Output of a DFT surrogate for real and hypothetical materials.

The neutral N vacancy in InAl$_3$N$_4$ (No. 121) (N-rich) was studied in ML-r²SCAN, where its E$_f$ equals 4.3 eV. Within ML-r²SCAN, BaLa$_2$MoO$_6$ (No. 82) (at T = 300 K) is found to have a monoisotopic lattice thermal conductivity of 2.7 W m⁻¹ K⁻¹.